Machine-learning estimates, not calculations

ML-r2SCAN+rVV10 predicts that tetragonal Ta₂Se (001) with a tetragonal FePt (101) overlayer has an ideal work of separation of 1.2 J m-2.